# Approximate values from a learned model for real and hypothetical materials (not calculations)

Task: estimate the ML-r2SCAN+rVV10 with HSE06 band edges result for PdCoO2(01-12) [R-3m] on top of Si(110) [Fd-3m] (remark: this method failed a lab check).
Answer: n-type barrier height 0.50 eV

Task: estimate the ML-r²SCAN result for a (10-14)-oriented surface of Pd3Ge2 (P3_121).
Answer: E_surf 1.08 J m⁻²

Q: What does ML-r2SCAN+rVV10 give for the (100) surface of CrSe (P21/c)?
A: The ionisation energy is 4.97 eV.

Task: estimate the ML-r²SCAN result for a (111)-oriented surface of Rh3Zr (Pm-3m).
Answer: vacuum work function 4.45 eV

Task: estimate the ML-r²SCAN result for Hf2TaNb7Mo10 (P4/mmm).
Answer: intraband plasma frequency 7.01 eV

Task: estimate the ML-r²SCAN result for Ag2Y3Si2 (C2/m).
Answer: intraband plasma frequency 2.75 eV

Q: What does ML-r2SCAN with HSE06 band edges give for aluminum incorporated on the scandium sublattice (Al_Sc) in scandium fluoride (ScF3) (Pm-3m) (remark: further charges may be stable)?
A: The (+1/0) CTL above the VBM is 1.88 eV.

Task: estimate the ML-HSE result for amorphous (MgO)0.639(Ga2O3)0.265(Al2O3)0.068(Sc2O3)0.027 (remark: a learned potential made the glass).
Answer: predicted bandgap energy with band tails included 4.36 eV

Task: estimate the ML-r²SCAN result for a stack with a mixed oxide of tungsten (75%) and strontium (25%) between amorphous SiO2 and amorphous HfO2 (remark: a learned potential made the glass; this method failed a lab check; the HfO2 is largely crystalline).
Answer: threshold voltage shift -0.499 V

Task: estimate the ML-r2SCAN+rVV10 result for K2CdSbTe4H (P-1).
Answer: modulus of rigidity 8.0 GPa

Task: estimate the ML-r2SCAN+rVV10 result for AgBi7Te7Se4 (P21/c).
Answer: predicted E_gap 0.49 eV

Task: estimate the ML-r²SCAN result for GaFeGe2 (I4/mmm).
Answer: enthalpy of formation 0.17 eV/atom

Q: What does ML-r²SCAN give for the Hf3Mo/amorphous HfO2 interface, with 7 interfacial O atoms per nm² (remark: a learned potential made the glass; this method failed a lab check)?
A: The EWF is 3.48 eV.

Q: What does ML-r²SCAN give for C in Co at 500 K?
A: The free energy of grain boundary segregation is -0.68 eV.

Q: What does an ML model of the study of adsorption in HSE06 (starting from r2SCAN's structures) give for a (201)-oriented surface of CdTc2Ti3 (P4/mmm)?
A: The E_ads(H) from HSE06 is -1.14 eV.

Task: estimate the ML-r2SCAN+rVV10 with HSE06 band edges result for Rh(111) deposited on scheelite-structured HfGeO4(001).
Answer: n-type barrier height 2.33 eV

Task: estimate the ML-HSE result for a (010)-oriented surface of Ga7K8B21H32 (C2/c) (from the bulk band edges).
Answer: ionisation energy 5.53 eV

Task: estimate the ML-r²SCAN result for Mg3Mo5Rh4 (P4/mmm).
Answer: enthalpy of formation -0.21 eV/atom

Q: What does ML-r²SCAN give for a neutral S vacancy in AgGaGeS4 (I-4) (S-rich)?
A: The formation energy is 2.02 eV.

Task: estimate the ML-r2SCANh result for TlBiS2 (P63/mmc).
Answer: ε_∞ 11.3

Task: estimate the ML-r²SCAN result for an YNi3/4H-SiC(0001) Schottky contact.
Answer: interfacial energy σ 1.09 J m⁻²

Q: What does ML-r²SCAN give for a (21-1)-oriented surface of RuYO4 (P2_1/c) (from the bulk band edges)?
A: The ionisation energy is 6.29 eV.

Task: estimate the ML-r2SCAN+rVV10 result for a (401)-oriented surface of Mo3Pt4Sb (Pmmm).
Answer: vacuum work function 4.88 eV

Q: What does ML-r²SCAN give for Pd2Al3Au (Cmmm)?
A: The modulus of rigidity is 50 GPa.